Estimates from a network trained on simulations for possibly hypothetical materials (not simulated directly).

With ML-r2SCAN+U, we obtain for Ce(SeH3)F [Pm] a specific heat at constant volume at 298 K of 0.412 J/(g K).
Calculations on SrSb2O4 [C2/m] with ML-r2SCAN+rVV10 yield a specific heat at constant volume at 298 K of 0.358 J/(g K).
Calculations on LaAcO₂Se [I4mm] with ML-DFT (r2SCAN) yield a specific heat at constant volume at 298 K of 0.238 J/(g K).
Calculations on Sc₃Y₂S₂ [C2/m] with ML-DFT (r2SCAN) yield a specific heat at constant volume at 298 K of 0.430 J/(g K).
With ML-r2SCAN+rVV10, we obtain for Sr₂RuF₁₂ [P-1] a specific heat at constant volume at 298 K of 0.601 J/(g K).
Calculations on U₂MnAl₃S₈ [R-3m] with ML-DFT (r2SCAN) yield a specific heat at constant volume at 298 K of 0.367 J/(g K).
With ML-r2SCAN+rVV10, we obtain for In5Ga5Ag10Te4Se10S6 [R3m] a specific heat at constant volume at 298 K of 0.271 J/(g K).
With ML-r2SCAN+rVV10, we obtain for Lu2O2Se [P63/mmc] a specific heat at constant volume at 298 K of 0.233 J/(g K).
Calculations on Ra₂MnHfO₆ [I4/m] with ML-r2SCAN+U yield a specific heat at constant volume at 298 K of 0.267 J/(g K).
Calculations on AcNbO₄ [C2/c] with ML-DFT (r2SCAN) yield a specific heat at constant volume at 298 K of 0.313 J/(g K).
With ML-DFT (r2SCAN), we obtain for K₂Zr(YO₃)₂ [R-3m] a specific heat at constant volume at 298 K of 0.513 J/(g K).
With ML-r2SCAN+U, we obtain for BaZnTeO₆ [P312] a specific heat at constant volume at 298 K of 0.402 J/(g K).
Calculations on RbAs₃O₈ [P2₁/m] with ML-DFT (r2SCAN) yield a specific heat at constant volume at 298 K of 0.482 J/(g K).
Calculations on CsNdS₂ [P6₃/mmc] with ML-r2SCAN+rVV10 yield a specific heat at constant volume at 298 K of 0.278 J/(g K).
Calculations on Ba₆Mg₃Zr₃Al₄Se₂₁ [Cmc2₁] with ML-r2SCAN+rVV10 yield a specific heat at constant volume at 298 K of 0.295 J/(g K).
Calculations on K₂MnBAsO₆ [P2₁] with ML-r2SCAN+U yield a specific heat at constant volume at 298 K of 0.641 J/(g K).